Properties predicted by machine learning for possibly hypothetical materials

crystal & space group & case & theory & remark & result \\
\hline
Mn2BiAs & Pnma, no. 62 & - & ML-r2SCAN & - & predicted band gap Eg 0.0 eV \\
Ac2MgZrTe6(10-1) slab & P21/c, no. 14 & - & ML-r2SCAN+rVV10 & - & E_vac − E_VBM 5.0 eV \\
Ru3Pd/amorphous HfO2 interface & - & - & ML-r2SCAN & a learned potential made the glass & unrelaxed work of separation 1.6 J/m2 \\
Mg2Al3Cr & R-3m, no. 166 & - & ML-r2SCAN & - & predicted band gap Eg 0.0 eV \\
AgAlMo2O8 & C2/c, no. 15 & - & ML-r2SCAN+rVV10, averaged at 300 K & - & direction-averaged hole mass 10 m_e \\
Ge20H14O2 & P-1, no. 2 & H vacancy & ML-r2SCAN+rVV10 with HSE06 band edges & further charges may be stable & (0/-) acceptor level above the valence band 0.9 eV \\
BaCa2(SbO4)2 & R-3m, no. 166 & - & ML-HSE06 & - & optical permittivity ε_opt 3.2 \\
NaHoSe2 & R-3m, no. 166 & - & ML-r2SCAN+rVV10 & - & shear elastic modulus 31 GPa \\
CsMg3ZnP3(121) slab & Pmm2, no. 25 & - & ML-r2SCAN & - & E_vac − E_VBM 3.9 eV \\
KTaO3/LaAlxSc1−xO3 (x = 0.25) interface grown on YInO3(001) & - & - & an ML model of a dielectric-dependent hybrid with spin–orbit coupling & this method failed a lab check & band offset VBM(KTaO3) − VBM(LaAl0.25Sc0.75O3) -0.1 eV \\
Si4BiB(131) slab & C2/m, no. 12 & - & ML-r2SCAN & - & electron work function 4.4 eV \\
FrLa2AgS4 & P42/ncm, no. 138 & - & ML-r2SCAN & - & optical permittivity ε_opt 5.6 \\
Rb2LiInBi2 & Ibam, no. 72 & Mg replacing Li & ML-HSE06 & further charges may be stable & (+/0) donor level above the valence band 0.7 eV \\
Sr3Lu2UO9 & P-3m1 & - & ML-r2SCAN & - & predicted band gap Eg 1.8 eV \\
Mg6Cd2GaTePS11 & Imm2 & interstitial P, in the growth that favours it most & ML-r2SCAN+rVV10 with HSE06 band edges & further charges may be stable & formation energy (EF = Eg/2) 2.4 eV \\
Ga2Sn2Ge & I-4, no. 82 & - & ML-r2SCAN & - & E_form 0.0 eV/atom \\